Read every value below as a machine-learned estimate of what the stated method would give, not as a calculation or measurement. Some random noise has been added.

For reference, the ML-r2SCAN dopant segregation energy (best interface site relative to the semiconductor interior, negative if the interface is preferred) for one H atom in an interstitial position at the plane of contact between amorphous B0.9Hf0.1O1.55 and Si(001) (remark: an idealized interface; a learned potential made the glass) is -0.70 eV.
With exchange and correlation described by ML-r2SCAN, the interface segregation energy for Zr at an interstitial site at the Ca/Si(110) interface (remark: an idealized interface) is -0.56 eV.
The ML-r2SCAN number for the interface segregation energy (lowest-energy interface site minus semiconductor bulk site) of a single Ti interstitial at the junction of ZrPt3 and Si(111) (remark: an idealized interface) is -2.1 eV.
The ML-r2SCAN functional places the interface segregation energy for an interstitial Zr atom at the interface of Si(111) with an overlayer of Er (remark: an idealized interface) at -0.70 eV.
Note on substitutional Mg on the Si site at the interface between Re and Si(001) (remark: an idealized interface): segregation energy per atom (most stable interface position minus a position inside the semiconductor) with ML-r2SCAN is about -3.95 eV.
We consider the W interstitial where amorphous La0.8Si0.2O1.6 meets Si(001) (remark: an idealized interface; a learned potential made the glass), for which the ML-r2SCAN interface segregation energy (referenced to the dopant inside the semiconductor, negative if the best interface site attracts it) is about -0.8 eV.
The ML-r2SCAN interface segregation energy (lowest-energy interface site minus semiconductor bulk site) for Be substituting for Si at the buried interface of amorphous Nb2O5-covered Si(001) (remark: an idealized interface; a learned potential made the glass) is -2.4 eV.
In this work, the best-site segregation energy (interface minus semiconductor interior) for an interstitial Pt atom located at the Si(111)/Bi boundary (remark: an idealized interface) at the ML-r2SCAN level is -1.4 eV.
The value we adopt for the ML-r2SCAN interfacial segregation energy of substitutional As on the Si site at the junction of HfN (rock salt) and SiGe(110) (remark: an idealized interface) is about -1.5 eV.
Question: For a substitutional C atom sitting between the MgY film and the SiGe(001) surface (remark: an idealized interface), what is the interfacial segregation energy (energy at the preferred interface site, taking the semiconductor interior as zero) in ML-r2SCAN? Answer: about -1.5 eV.
Based on ML-r2SCAN, the dopant segregation energy (best interface site relative to the semiconductor interior, negative if the interface is preferred) for an interface between amorphous HfO2 and Ge(001) containing P on a host lattice site (remark: an idealized interface; a learned potential made the glass) is estimated at -1.1 eV.
Next is interstitial C where Gd3Si5 meets Ge(111) (remark: an idealized interface), where ML-r2SCAN puts the bulk-to-interface transfer energy (dopant energy at the best interface site minus that in the semiconductor) at -3.48 eV.
Within ML-r2SCAN, the segregation energy per atom (most stable interface position minus a position inside the semiconductor) for the ErAs/Si(001) interface with As on the Si sublattice (remark: an idealized interface) comes to -1.2 eV.
Next is the B-on-Si substitution at the interface that Si(111) forms with Hf3Si2 (U3Si2 type) (remark: an idealized interface), where ML-r2SCAN puts the segregation energy (negative when the best interface site is more stable than a site inside the semiconductor) at -0.73 eV.
